Machine-learning estimates, not calculations

ML-r²SCAN+rVV10 predicts that PdGa(111) (P2₁3) on top of SrF₂(111) (Fm3̄m) (remark: this method failed a lab check: work of separation) has a separation work of 0.59 J m-2.
ML-r²SCAN+rVV10 gives Ta₂Si(112) (I4/mcm) on top of Zr(0001) (P6₃/mmc) a separation work of 4.31 J m-2.
ML-r²SCAN+rVV10 predicts that Rb₂P₃(001) (Fmmm) on top of MgSe₂(100) (Pa3̄) has a separation work of 0.44 J m-2.
ML-r²SCAN+rVV10 predicts that Pt₂Si₃(0001) (P6₃/mmc) on top of RbLaS₂(101̄4) (R3̄m) (remark: this method failed a lab check: work of separation) has a separation work of 0.97 J m-2.
ML-r²SCAN+rVV10 gives RuAl₂(001) (Fddd) on top of Sc₂Se₃(001) (Fddd) a separation work of 1.14 J m-2.
ML-r²SCAN+rVV10 predicts that Bi₃Se₄(0001) (R3̄m) on top of ZrO₂(100) (Pca2₁) (remark: this method failed a lab check: work of separation) has a separation work of 0.31 J m-2.
ML-r²SCAN+rVV10 predicts that R-3m Ba3P2O8(0001) on P4/nmm PrOI(001) has a separation work of 0.21 J m-2.
ML-r²SCAN+rVV10 predicts that NiS(022̄1) (R3m) on top of Ag₂O(110) (Pn3̄m) (remark: this method failed a lab check: work of separation) has a separation work of 1.34 J m-2.
ML-r²SCAN+rVV10 gives TiAl(101) (P4/mmm) on top of MgGeN₂(010) (Pna2₁) (remark: this method failed a lab check: work of separation) a separation work of 2.69 J m-2.
ML-r²SCAN+rVV10 predicts that HoHg(111) (Pm3̄m) on top of Hf₃Te₂(001) (I4/mmm) has a separation work of 1.22 J m-2.
ML-r²SCAN+rVV10 gives Xe(111) (Fm3̄m) on top of MoTe₂(0001) (P6₃/mmc) a separation work of 0.18 J m-2.
ML-r²SCAN+rVV10 gives Er(101̄0) (P6₃/mmc) on top of Ni₅Ge₃(110) (C2) a separation work of 3.66 J m-2.